According to ML-DFT-r2SCAN, a neutral missing Se atom in FeInSSe (#187) (selenium chemical potential at its upper limit) has a formation enthalpy of 2.5 eV.
At the ML-DFT-r2SCAN level, the Mg-Ag-Au compound Mg3Ag2Au (#164) shows an E_f of -0.4 eV atom⁻¹.
According to ML-r2SCAN+rVV10, amorphous Si68H32 at 2.048 g/cm³ (remark: a learned potential made the glass) has a Young's modulus (Y) of 75 GPa.
At the ML-DFT-r2SCAN level, the Mg-Pd-Ag compound Mg2PdAg (#225) shows a K0 of 87 GPa.
At the ML-DFT-HSE06 level, In4ZrHfAs2Se7 (#64) shows an estimated band gap of 0.7 eV.
At the ML-DFT-r2SCAN level, Os4Rh5 (I4/mmm) shows a modulus of elasticity in shear of 214 GPa.
At the ML-r2SCAN with HSE06 band edges level, the interface between TaSi2 and β-Ga2O3(100) (remark: this method failed a lab check) shows an electron barrier height of 0.4 eV.
According to an ML model of a dielectric-dependent hybrid + SOC, the β-Al0.75In0.5Ga0.75O3/β-Ga1.5Al0.5O3 interface grown on β-AlGaO3(010) (remark: this method failed a lab check) has a conduction-band offset (β-Al0.5Ga1.5O3 minus β-Al0.75In0.5Ga0.75O3) of 0.7 eV.
At the ML-DD-RSH-CAM level, Sb on the Ga site in gallium aluminum antimonide GaAl2Sb3 (#9) (remark: further charges may be stable) shows a (-/0) defect level above the top of the valence band of 1.6 eV.
According to ML-r2SCAN+rVV10, Ba2GeS4 (P63/mcm) has a hole effective mass mh* of 1.0 m₀.
At the ML-r2SCAN+rVV10 level, the silver niobium sulfide Ag3NbS4 (#88) shows a r2SCAN-BTE orientationally averaged lattice thermal conductivity at 300 K in the isotopically pure limit of 0.6 W/(m K).
According to ML-DFT-r2SCAN, CuSb3PdPt (#182) has an estimated band gap of 0.0 eV.